## Nb<sub>7</sub>AcTe<sub>3</sub>S<sub>8</sub> (R3m)
ML-r2SCAN+U+rVV10 results
bulk modulus: 87 GPa

## Hf<sub>2</sub>CsN<sub>3</sub> (P-3m1)
ML-DFT-HSE06 results
predicted band gap: 2.16 eV

## ZnSiO3 (R-3)
ML-r2SCAN+rVV10 results
shear modulus: 87 GPa

## junction between In<sub>0.25</sub>Ga<sub>0.75</sub>As<sub>0.3125</sub>P<sub>0.6875</sub> and MgS grown on GaSb(110)
ML-HSE06+SOC results
remark: this method failed a lab check
hole barrier from the first layer into the second: 2.04 eV

## a-Si<sub>0.82</sub>B<sub>0.11</sub>Ba<sub>0.07</sub>O<sub>1.078</sub>N<sub>0.531</sub>
ML-r2SCAN+rVV10 results
remark: a learned potential made the glass
density: 2.73 g/cm³

## FeWP (Pnma)
ML-DFT-r2SCAN results
phonon-limited resistivity at 300 K: 108 μΩ cm

## monolayer SnS on IrTe2
ML-r2SCAN+rVV10 results
unrelaxed work of separation: 0.39 J/m²

## CoSrN<sub>3</sub> (C2/m)
ML-r2SCAN and HSE06 results
static permittivity: 10.3

## ordered Ga<sub>0.5</sub>In<sub>0.5</sub>Te (P4<sub>1</sub>2<sub>1</sub>2)
ML-r2SCAN+rVV10 results
bulk modulus: 24.0 GPa

## Al<sub>4</sub>HgP<sub>4</sub>Se (R3m), titanium-on-aluminum substitution (TiAl)
ML-DFT-HSE06 results
remark: further charges may be stable
transition level above valence band (0/-1): 1.72 eV

## MnZnGeO<sub>5</sub> (P-1)
ML-r2SCAN+U results
hole mass: 4.2 m_e

## Bi3Pt on amorphous ZrO2 with 4.5 O/nm² between them
ML-DFT-r2SCAN results
remark: a learned potential made the glass
unrelaxed work of separation: 2.08 J/m²